Surrogate-model predictions

With ML-estimated HSE06, we obtain for the first-neighbour pair formed by the C interstitial and C substituting for Ga in zinc-blende GaP a binding energy with pair and constituents neutral of 2.68 eV.
Calculations on a nearest-neighbor pair of Li in place of one Sn atom and Al replacing a Sn atom in cassiterite (SnO2) with ML-HSE06 (remark: shallow levels aren't counted) yield a ε(+1/0) referenced to the valence band edge of 0.54 eV.
With ML-HSE06, we obtain for a complex of the Fe interstitial and interstitial Be at nearest-neighbour separation in β-Ga2O3 (remark: shallow levels aren't counted) a ε(+4/+3) above the valence band maximum of 1.64 eV.
With surrogate r2SCAN, we obtain for Mn on the Si site paired with a Si vacancy in the +1 charge state in SiC (P63mc) (4H) a diffusion barrier of 5.45 eV.